Predictions of a model fitted to DFT for materials that may not exist (not simulated directly).

| crystal | symmetry | case | theory | remark | result |
|---|---|---|---|---|---|
| amorphous Si43B42Zr15 oxynitride with 11% N | - | - | ML-r2SCAN | a learned potential made the glass | static k value 5.67 |
| W7MoSe16 | P-6m2 | interstitial H | ML-r2SCAN+rVV10 with HSE06 band edges | further charges may be stable | (+/0) CTL above the VBM 1.13 eV |
| ZrIr2 on Ge(111) | - | - | ML-r2SCAN with HSE06 band edges | this method failed a lab check | electron barrier height 0.50 eV |
| intermetallic LuMnSn2 | P2_1/m, no. 11 | - | ML-r2SCAN | - | formation energy -0.33 eV/atom |
| W solute in Pd at 800 K | - | - | ML-r2SCAN | - | free energy of solute segregation to grain boundaries -0.15 eV |
| amorphous Si82La12Al6 oxide | - | - | ML-r2SCAN+rVV10 | a learned potential made the glass | Young's modulus of elasticity 66 GPa |
| Ba2Pt2Sn2B | C2/m | - | ML-r2SCAN | - | G 21.0 GPa |
| TiTa5Nb2 | I4/mmm | - | ML-r2SCAN | - | intrinsic resistivity at 300 K 29.8 μΩ cm |
| NbC on InGaAs2(001) | - | - | ML-r2SCAN | - | interfacial energy 0.87 J m-2 |
| CoCl3 bilayer | - | - | ML-r2SCAN+rVV10 | this method failed a lab check | work of adhesion 0.208 J m-2 |
| Ca2Ir3Ga | R-3m | (01-15) surface | ML-r2SCAN | - | surface energy per unit area 1.45 J m-2 |
| VS2/ML MoSSe (S side down) junction | - | - | ML-r2SCAN+rVV10 with HSE06 band edges | this method failed a lab check | electron barrier height 1.11 eV |
| non-crystalline Ni40Fe23Ta24Hf13 | - | - | ML-r2SCAN | a learned potential made the glass | mass density (ρ) 12.33 g/cm3 |
| Be2YGdGeO7 | P-1, no. 2 | - | ML-r2SCAN | - | ε(0) 14.2 |
| I4/mmm WSi2(001) on Pm-3m Ca3PN(100), fit 3 | - | - | ML-r2SCAN+rVV10 with HSE06 band edges | this method failed a lab check | electron barrier height 1.22 eV |
| CoSi (cobalt silicide) | P2_1/c, no. 14 | neutral point defect Vac_{Co}, Co-rich limit | ML-r2SCAN | - | formation enthalpy 1.53 eV |
| VRh2Au2 | I4/mmm | - | ML-r2SCAN | - | predicted band gap Eg 0.00 eV |
| CdBa2O2I2 | Pbcn, no. 60 | - | ML-r2SCAN+rVV10 | - | effective mass of holes 2.57 m0 |
| CaCoNpO6 (calcium cobalt neptunium oxide) | P-31c, no. 163 | - | ML-r2SCAN+U | - | G 44.4 GPa |
| CrPSeS3 | C2/m | - | ML-r2SCAN+rVV10 | - | me* 0.96 m0 |
| orthorhombic RuP2(010)/cubic La2Hf2O7(110) heterostructure | - | - | ML-r2SCAN+rVV10 with HSE06 band edges | - | band offset VBM(RuP2) − VBM(La2Hf2O7) 2.16 eV |
| diamond(111) contacted by CoSn2 | - | - | ML-r2SCAN | - | interfacial energy 3.42 J m-2 |
| La2Cr3Sb2PdPt12 | Cmcm, no. 63 | - | ML-r2SCAN | - | intrinsic resistivity at 300 K 77 μΩ cm |
| Cr5NiRh6 | Immm | - | ML-r2SCAN | - | plasma frequency 3.59 eV |